Surrogate-model predictions

crystal & case & theory & remark & (3-/4-) level relative to the valence band maximum [eV] \\
\hline
4H-SiC & Be dopant on a Si site next to a Zn dopant on a Si site & ML-estimated HSE06 & shallow levels aren't counted & 2.44 \\